Q: What does ML-DFT-r2SCAN give for KPO3 (P-1)?
A: The isochoric specific heat at 298 K is 0.724 J/(g K).